Cu2Ga2SeS3 (C2), Sn on Ga's site by ML-r2SCAN with HSE06 band edges (remark: further charges may be stable) -> donor level (+1/0) above E$_{v}$ 1.4 eV
Mg$_{2}$CdTe$_{3}$ (Cc, no. 9), antisite Te on the Cd sublattice by ML-HSE (remark: further charges may be stable) -> donor level (+1/0) above E$_{v}$ 0.8 eV
lutetium tantalate (I4$_{1}$/a, no. 88), Zr at the Lu position by ML-HSE (remark: further charges may be stable) -> donor level (+1/0) above E$_{v}$ 5.1 eV
dolomite-type MgSn(BO$_{3}$)$_{2}$, H at the O position by ML-r2SCAN with HSE06 band edges (remark: further charges may be stable) -> donor level (+1/0) above E$_{v}$ 4.4 eV